Machine-learning estimates, not calculations

At the estimated r2SCAN+rVV10 level, MoO2 (010) [P2_1/c] grown on MoSe2 (0001) [P6_3/mmc] (remark: this method failed a lab check: work of separation) shows an interface separation energy of 0.31 J/m2.

At the estimated r2SCAN+rVV10 level, Pm-3m PrHg(111) on Fm-3m BaSe(100) (remark: this method failed a lab check: work of separation) shows an interface separation energy of 0.84 J/m2.

According to estimated r2SCAN+rVV10, P4/mmm CoPt(100) on P-6m2 MoP(10-10) has an interface separation energy of 3.75 J/m2.

According to estimated r2SCAN+rVV10, Na3AgO2 (110) [Ibam] grown on ZnTe (100) [F-43m] has an interface separation energy of 0.96 J/m2.

According to estimated r2SCAN+rVV10, SmRh (100) [Pm-3m] grown on RbAu (110) [Pm-3m] (remark: this method failed a lab check: work of separation) has an interface separation energy of 1.45 J/m2.

According to estimated r2SCAN+rVV10, BaB2Se6 (001) [Cmce] grown on Mg2Si (110) [Fm-3m] has an interface separation energy of 0.73 J/m2.

At the estimated r2SCAN+rVV10 level, Fm-3m Cu(110) on Fddd TiGe2(111) shows an interface separation energy of 2.65 J/m2.

According to estimated r2SCAN+rVV10, TiGe2 (111) [Fddd] grown on AgAlTe2 (101) [I-42d] (remark: this method failed a lab check: work of separation) has an interface separation energy of 0.76 J/m2.

At the estimated r2SCAN+rVV10 level, V2Se9 (110) [C2/c] grown on SrZrO3 (010) [Pnma] shows an interface separation energy of 0.5 J/m2.

According to estimated r2SCAN+rVV10, HfRu (110) [Pm-3m] grown on Ti3SiC2 (10-12) [P6_3/mmc] has an interface separation energy of 4.01 J/m2.

At the estimated r2SCAN+rVV10 level, Ti3InN (100) [Pm-3m] grown on ScAl3 (110) [Pm-3m] shows an interface separation energy of 2.95 J/m2.

According to estimated r2SCAN+rVV10, LaMg3 (100) [Fm-3m] grown on NaN3 (01-12) [R-3m] (remark: this method failed a lab check: work of separation) has an interface separation energy of 0.63 J/m2.

At the estimated r2SCAN+rVV10 level, CrSb (0001) [P6_3/mmc] grown on Mo2B (101) [I4/mcm] shows an interface separation energy of 3.56 J/m2.

At the estimated r2SCAN+rVV10 level, Co2FeAl (110) [Fm-3m] grown on Ga2Se3 (010) [Cc] (remark: this method failed a lab check: work of separation) shows an interface separation energy of 1.56 J/m2.

According to estimated r2SCAN+rVV10, Ag (111) [Fm-3m] grown on PdSe2 (001) [Pbca] (remark: this method failed a lab check: work of separation) has an interface separation energy of 0.94 J/m2.

According to estimated r2SCAN+rVV10, BaNbO3 (110) [Pm-3m] grown on VB (111) [Cmcm] has an interface separation energy of 1.85 J/m2.